Machine-learning estimates, not calculations

* film of orthorhombic ZrPtGe(100) on rock-salt KH(100): ML-estimated r2SCAN+rVV10 (remark: this method failed a lab check: work of separation) work of separation 1.2 J m-2
* film of α-Th(111) on β′-NbRu(101): ML-estimated r2SCAN+rVV10 work of separation 3.4 J m-2
* film of hexagonal Hf5Ge3(0001) on α-Pt2Si(101): ML-estimated r2SCAN+rVV10 work of separation 3.6 J m-2
* I-4 Ti3Ge(110) on P41212 SiO2(001): ML-estimated r2SCAN+rVV10 (remark: this method failed a lab check: work of separation) work of separation 2.7 J m-2
* film of hexagonal PtSb(10-10) on tetragonal CuAu(001): ML-estimated r2SCAN+rVV10 work of separation 2.3 J m-2
* film of orthorhombic W2C(010) on β-WP2(010): ML-estimated r2SCAN+rVV10 work of separation 3.3 J m-2
* film of cubic SrMg(100) on cubic ZrRu(111): ML-estimated r2SCAN+rVV10 work of separation 3.4 J m-2
* film of cubic ErAuSn(110) on cubic CdS(110): ML-estimated r2SCAN+rVV10 work of separation 1.4 J m-2
* film of bcc Na(100) on α-Ti3AlC2(0001): ML-estimated r2SCAN+rVV10 work of separation 1.2 J m-2
* I4/mcm Co2B(110) on Fm-3m Ir(111): ML-estimated r2SCAN+rVV10 work of separation 5.1 J m-2
* Pbam Ru5Si3(010) on Fm-3m VN(100): ML-estimated r2SCAN+rVV10 work of separation 2.2 J m-2
* film of cubic HfN(100) on tetragonal ZrO2(001): ML-estimated r2SCAN+rVV10 (remark: this method failed a lab check: work of separation) work of separation 2 J m-2
* film of tetragonal LaOF(100) on rhombohedral AlF3(10-14): ML-estimated r2SCAN+rVV10 work of separation 0.8 J m-2
* film of cubic LaPt2(111) on orthorhombic KO(111): ML-estimated r2SCAN+rVV10 (remark: this method failed a lab check: work of separation) work of separation 1 J m-2
* film of cubic BaF2(111) on rhombohedral BiFeO3(11-20): ML-estimated r2SCAN+rVV10 work of separation 0.8 J m-2
* film of bcc Li(100) on tetragonal MoSi2(001): ML-estimated r2SCAN+rVV10 work of separation 2.1 J m-2